Surrogate-model predictions

Q: What does surrogate r²SCAN+rVV10 give for ThS$_{2}$ (011) with a Ca$_{4}$Bi$_{2}$O (001) overlayer?
A: The ideal work of separation (W$_{sep}$) is 0.67 J/m2.

Q: What does surrogate r²SCAN+rVV10 give for P63/mmc Cd(0001) on Cmcm Gd3NbO7(111) (remark: this method failed a lab check: work of separation)?
A: The ideal work of separation (W$_{sep}$) is 0.64 J/m2.

Task: estimate the surrogate r²SCAN+rVV10 result for BaAgSb (10$\bar{1}$2) with an AlGaN$_{2}$ (010) [wurtzite (10-10)] overlayer.
Answer: ideal work of separation (W$_{sep}$) 1.38 J/m2

Task: estimate the surrogate r²SCAN+rVV10 result for Fm-3m TiC(100) on P63/mmc Cd(10-10).
Answer: ideal work of separation (W$_{sep}$) 1.5 J/m2

Q: What does surrogate r²SCAN+rVV10 give for GaAs (110) with a HfN (100) overlayer (remark: this method failed a lab check: work of separation)?
A: The ideal work of separation (W$_{sep}$) is 1.53 J/m2.

Task: estimate the surrogate r²SCAN+rVV10 result for Fm-3m Rb2S(110) on P-4m2 Si3Ge(112) [diamond structure (110)].
Answer: ideal work of separation (W$_{sep}$) 0.97 J/m2

Task: estimate the surrogate r²SCAN+rVV10 result for I41/amd Zr9S2(001) on P4/mmm K2PdCl4(001) (remark: this method failed a lab check: work of separation).
Answer: ideal work of separation (W$_{sep}$) 1.77 J/m2

Q: What does surrogate r²SCAN+rVV10 give for Bi$_{2}$Te$_{2}$S (0001) with a TmMg (100) overlayer (remark: this method failed a lab check: work of separation)?
A: The ideal work of separation (W$_{sep}$) is 2.31 J/m2.

Q: What does surrogate r²SCAN+rVV10 give for RbNdS$_{2}$ (0001) with an YIr$_{2}$ (110) overlayer (remark: this method failed a lab check: work of separation)?
A: The ideal work of separation (W$_{sep}$) is 0.47 J/m2.

Q: What does surrogate r²SCAN+rVV10 give for GaSb (110) with an Y$_{3}$TaO$_{7}$ (100) overlayer?
A: The ideal work of separation (W$_{sep}$) is 0.59 J/m2.

Task: estimate the surrogate r²SCAN+rVV10 result for InSb (110) with a TaTe$_{4}$ (100) overlayer (remark: this method failed a lab check: work of separation).
Answer: ideal work of separation (W$_{sep}$) 0.39 J/m2

Q: What does surrogate r²SCAN+rVV10 give for CdTe (110) with a FePt (101) overlayer (remark: this method failed a lab check: work of separation)?
A: The ideal work of separation (W$_{sep}$) is 1.23 J/m2.

Task: estimate the surrogate r²SCAN+rVV10 result for the NiGe (011)–Ti (0001) interface (remark: this method has passed no lab check, and failed one on pairs that react).
Answer: separation work 3.8 J/m2

Task: estimate the surrogate r²SCAN+rVV10 result for Fm-3m Cu(111) on Pm-3m YPt3(111).
Answer: ideal work of separation (W$_{sep}$) 3.25 J/m2

Task: estimate the surrogate r²SCAN+rVV10 result for Sc$_{3}$InN (110) with a Mo$_{3}$B$_{2}$ (201) overlayer.
Answer: ideal work of separation (W$_{sep}$) 3.07 J/m2

Q: What does surrogate r²SCAN+rVV10 give for LiH (100) with a LaScO$_{3}$ (100) overlayer?
A: The ideal work of separation (W$_{sep}$) is 0.62 J/m2.

Q: What does surrogate r²SCAN+rVV10 give for Pb$_{2}$ZrTiO$_{6}$ (110) [perovskite (100)] with a PdCoO$_{2}$ (0001) overlayer (remark: this method failed a lab check: work of separation)?
A: The ideal work of separation (W$_{sep}$) is 2.23 J/m2.

Task: estimate the surrogate r²SCAN+rVV10 result for RbSmSe$_{2}$ (10$\bar{1}$1) with a ThOSe (001) overlayer.
Answer: ideal work of separation (W$_{sep}$) 0.28 J/m2

Q: What does surrogate r²SCAN+rVV10 give for CaI$_{2}$ (0001) with a BaAu$_{2}$O$_{4}$ (110) overlayer?
A: The ideal work of separation (W$_{sep}$) is 0.2 J/m2.

Task: estimate the surrogate r²SCAN+rVV10 result for MgSc$_{2}$S$_{4}$ (110) with a RbIO$_{3}$ (11$\bar{2}$0) overlayer.
Answer: ideal work of separation (W$_{sep}$) 0.73 J/m2

Q: What does surrogate r²SCAN+rVV10 give for BiInO$_{3}$ (010) with a cubic CsPbBr$_{3}$ (110) overlayer?
A: The ideal work of separation (W$_{sep}$) is 0.69 J/m2.

Q: What does surrogate r²SCAN+rVV10 give for Bi$_{2}$OS$_{2}$ (001) with a PaOBr$_{3}$ (10$\bar{1}$) overlayer?
A: The ideal work of separation (W$_{sep}$) is 0.25 J/m2.

Task: estimate the surrogate r²SCAN+rVV10 result for InAs (110) with a HoTl (100) overlayer (remark: this method failed a lab check: work of separation).
Answer: ideal work of separation (W$_{sep}$) 1.99 J/m2

Q: What does surrogate r²SCAN+rVV10 give for Pm-3n Nb3Au(111) on P2/c YTaO4(001) (remark: this method failed a lab check: work of separation)?
A: The ideal work of separation (W$_{sep}$) is 1.89 J/m2.